According to ML-DFT (r2SCAN), a (0001)-oriented trigonal Mg$_{7}$Nb$_{8}$N$_{16}$ surface (space group P$\bar{3}$m1, trigonal) has a work function Φ of 4.81 eV.